* Ca3Al7Pd4 [P4/mbm]: ML-DFT-r2SCAN formation energy -0.67 eV per atom
* AlGaN2(0001) with a ScAl3 overlayer: ML-DFT-r2SCAN interface energy 0.12 J/m²
* monoclinic SmLuO2(O2) [Cm]: ML-DFT-r2SCAN static dielectric constant 12.2
* Ti(Cl) alloy at 600 K: ML-DFT-r2SCAN free energy of segregation to grain boundaries -0.38 eV